Ca₂AsPO₇ (Cm, No. 8)
functional: ML-r2SCAN+U and HSE06
static k value: 8

Sb(0001) on Li3PO4(110) (lithiophosphate structure)
functional: ML-r2SCAN+rVV10 with HSE06 band edges
n-SBH: 5.3 eV

In₂Sr₃BaO₆Cl₂ (Pm, No. 6)
functional: ML-r2SCAN+rVV10
hole effective mass: 1.5 m_e

Fm-3m Li2Te(111) on Fddd SrN6(001)
functional: ML-r2SCAN+rVV10
remark: this method failed a lab check
interfacial work of separation: 0.4 J m⁻²

a-Si-Al-O-N (cation ratio Si:Al = 62:38, N/(N+O) = 0.28)
functional: ML-r2SCAN with HSE06's shift
remark: a learned potential made the glass; this method failed a lab check
estimated Tauc-plot optical bandgap: 5.6 eV

FeInZnS₄ (I4̄, No. 82), (101) surface plane
functional: ML-r2SCAN
E_surf: 0.5 J m⁻²

TiCo2 on CdS(10-10)
functional: ML-r2SCAN with HSE06 band edges
remark: this method failed a lab check
n-SBH: 0.1 eV

InAu₆Y (Pmm2, No. 25)
functional: ML-r2SCAN
formation energy: -0.4 eV/atom

SrSiS₃ (P6̄2m, No. 189)
functional: ML-r2SCAN+U+rVV10
shear modulus of elasticity: 16 GPa

film of cubic NbN(100) on cubic VFeSb(110)
functional: ML-r2SCAN+rVV10
remark: this method failed a lab check
interfacial work of separation: 2.3 J m⁻²

Si₂AsP (P2₁, No. 4)
functional: ML-r2SCAN+rVV10
remark: without LO-TO splitting
highest-frequency Γ mode without LO–TO splitting: 530 cm-1

BiPdSb (P2₁3, No. 198), (100) surface plane
functional: an ML model of the study of adsorption in HSE06 (starting from r2SCAN's structures)
HSE06 adsorption energy of H: 0.3 eV

BiCe₆S₁₂ (R3̄, No. 148)
functional: ML-r2SCAN
shear modulus of elasticity: 27 GPa

a-Mg–Te–Se (33 at.% Mg, 41 at.% Te and 26 at.% Se)
functional: ML-r2SCAN with HSE06's shift
remark: a learned potential made the glass; this method failed a lab check
estimated Tauc-plot optical bandgap: 1.5 eV

IrMnLa₂O₆ (P2₁/c, No. 14)
functional: ML-HSE06
electronic contribution to the dielectric constant: 6.0

Ca₂MgN₂ (P4₂/nmc, No. 137)
functional: ML-r2SCAN
shear modulus of elasticity: 47 GPa